A machine-learned model estimated all of the following values to approximate the stated functional; they are not calculations or measurements. Some random noise has been added.

If you need the neutral-interstitial binding energy for an interstitial Cu atom held at the vacancy-centred Zn3V cluster in diamond cubic Si (Fd-3m), surrogate HSE06 gives 2.3 eV.
Our surrogate r2SCAN estimate of the work of separation for W-terminated WC(0001) coated with RuAl(110), with 3.4 atoms of Cl per square nanometre at the boundary (remark: not checked against measurements) is 1.3 J/m2.
Here the separation energy per unit area (after relaxation, impurity kept on the side that minimizes the energy) for the CuAu(101)-on-Zr-terminated ZrB2(0001) interface carrying F at a dose of 9.0e14 cm^-2 (remark: not checked against measurements) is given by surrogate r2SCAN as 0.1 J/m2.
Surrogate HSE06 E$_{bind}$ (positive means attraction) for neutral pair from neutral constituents for Si on N's site next to interstitial Ti in h-BN (P63/mmc): 4.0 eV.
Here the binding energy of the added interstitial for vanadium at an interstitial site bound to a vacancy decorated with one S on adjacent substitutional sites in diamond cubic silicon (remark: all defects neutral) is given by surrogate HSE06 as about 2.5 eV.
The surrogate r2SCAN functional places the best-site segregation energy (interface minus semiconductor interior) for Ga on the Ge sublattice at the interface between YRh5 and Ge(111) (remark: an idealized interface) at about -0.11 eV.
The segregation energy per atom (most stable interface position minus a position inside the semiconductor) for the Cr interstitial in the interfacial region of Sn/Si(111) (remark: an idealized interface), according to surrogate r2SCAN, is about -0.9 eV.
Q: What is the surrogate HSE06 total association energy (energy released when the vacancy and all dopants come together, all species neutral) for the STe2V complex in diamond cubic Si? A: 8.62 eV.
In the surrogate HSE06 description of a defect pair of Ga-site Zr and a Cr interstitial defect in gallium mononitride, the E_bind (energy cost of separating the pair) for neutral defects is 0.67 eV.
With the surrogate HSE06 functional, the binding energy (energy released on pairing) for neutral defects for a pair made of cobalt in an interstitial position and oxygen in an interstitial position (Co_i–O_i) in zinc-blende SiGe (F-43m, cubic, chemically ordered alloy) works out to about 0.2 eV.
What does surrogate HSE06 give for the pairing energy (positive = bound) for neutral defects of silver in an interstitial position paired with niobium in an interstitial position in zinc-blende Si₀.₅Ge₀.₅ (modeled as an ordered alloy)? 0.6 eV.
Method: surrogate r2SCAN; property: relaxed adhesion energy (work per area to split the interface, minimized over which surface keeps the impurity); structure: MoO2(-101) coated with Ru(0001), with an amount of C equivalent to 0.46 ML at the boundary (remark: not checked against measurements); value: 0.8 J/m2.
What does surrogate r2SCAN+rVV10 give for the interfacial work of separation of Pt(111) in contact with PtCoO2(01-12) across an interface containing Al at 0.93 monolayer coverage (remark: this method has passed no lab check, and failed one on pairs that react)? about 3.7 J/m2.
Going by surrogate HSE06, the total binding energy (energy released on assembling the neutral cluster from isolated neutral defects) for a vacancy decorated with three Sb and one Be on adjacent substitutional sites in Si should be about 6.20 eV.
For Cu on Si's site next to Na on Si's site in zinc-blende SiGe (F-43m, an ordered alloy), we find the surrogate HSE06 E_b (neutral pair from neutral constituents, > 0 is attractive) to be about 0.9 eV.
Q: What is the surrogate HSE06 binding energy (positive if they attract) (between neutral defects) for interstitial Sc next to interstitial W in zinc-blende SiGe (F-43m, an ordered alloy)? A: about 0.9 eV.
Surrogate HSE06 association energy (energy released on pairing, with all species neutral) for the first-neighbour pair formed by an adsorbed Na atom and C occupying one Se site in 1L-MoSe2: 2.1 eV.
